Estimated by a model fitted to DFT

ML-HSE06 run on rhombohedral LaAlO3, one Ge atom in place of a host La atom and Sr occupying one La site side by side finished: binding energy in the neutral charge state = 3.91 eV
surrogate HSE06 run on HfO2 (space group Pca21), nearest-neighbor pair of W on the Hf site and a W atom occupying a Hf site finished: binding energy (Fermi level at the host's own trapped hole's level) = -0.26 eV
ML-predicted HSE06 hybrid DFT run on 2H-MoS2 (space group P6_3/mmc), interstitial vanadium atom next to a Ni substitutional on Mo finished: binding energy (positive if they attract) (between neutral defects) = 2.55 eV
estimated HSE06 run on zinc-blende GaAs, nearest-neighbor pair of a Zn atom occupying a Ga site and Sc substituting for Ga finished: energy gain upon Sc_Ga(0) + Zn_Ga(-1) → Sc_Ga–Zn_Ga(-1) = 0.01 eV
ML-estimated HSE06 run on hexagonal BN, Sr substituting for B immediately neighbouring C substituting for N finished: binding energy for C_N(0) + Sr_B(-1) → C_N–Sr_B(-1) = 0.75 eV
ML-estimated HSE06 run on InGaZnO4 (space group P2/m), nearest-neighbor pair of substitutional Y on the In sublattice and substitutional N on the O sublattice, an ordered alloy finished: binding energy (positive if they attract) (N_O(+4) + Y_In(0) → N_O–Y_In(+4)) = -0.29 eV
ML-predicted HSE06 run on alpha-alumina (space group R-3c), As at the O position adjacent to interstitial vanadium finished: E_b (As_O[+] + vanadium_i[3+] -> (As_O-vanadium_i)[4+], positive if bound) = -0.11 eV
ML-HSE06 run on rutile GeO2, nearest-neighbour configuration of a vacant Ge site and a single Li interstitial finished: binding energy with pair and constituents neutral = 4.18 eV
ML-HSE06 run on monoclinic ZrO2 (space group P21/c), Ga_O substitutional defect directly beside a single Nb atom replacing Zr finished: binding energy of the +4 complex = -0.06 eV
ML-HSE06 run on rutile SnO2, substitutional Ga on the Sn sublattice next to Si in place of one Sn atom finished: reaction energy gain for Ga_Sn(0) + Si_Sn(0) → Ga_Sn–Si_Sn(0) = 0.59 eV
ML-estimated HSE06 run on β-Ga2O3, interstitial Li next to interstitial O finished: pair binding energy at total charge +1 = 0.31 eV
surrogate HSE06 run on anatase TiO2 (space group I41/amd), niobium at a titanium site beside substitutional carbon on the titanium sublattice finished: pair binding energy (C_Ti(+1) + Nb_Ti(+1) + h⁺ → C_Ti–Nb_Ti(+3)) = 0.05 eV